cubic As1 Ce1 O2 Zr1 (space group Pm-3m, #221) | ML-DFT (r2SCAN) | predicted band gap 0.00 eV
tetragonal As5 Ca8 Cl1 (space group I-4, #82) | ML-r²SCAN+rVV10 | formation energy -1.57 eV/atom
orthorhombic Y-Ir-Al compound Y4IrAl3 (space group Pmm2, #25) | ML-DFT (r2SCAN) | plasma frequency 2.89 eV
orthorhombic Mg2Ir2B (magnesium iridium boride) (space group Immm, #71) | ML-DFT (r2SCAN) | bulk modulus 146 GPa
Na2F5 (space group C2/c) | ML-DFT (r2SCAN) | predicted band gap 1.66 eV
Sr2PtGeO6 (space group R-3) | ML-DFT (r2SCAN) | electronic permittivity 6.35
amorphous Ti57Hf43 oxide | ML-r²SCAN with HSE06's shift (remark: a learned potential made the glass; this method failed a lab check) | predicted Tauc gap 4.15 eV
monoclinic Na2Y3V3B10 (sodium yttrium vanadium boride) (space group P21/m, #11) | ML-r²SCAN+rVV10 | formation energy -0.61 eV/atom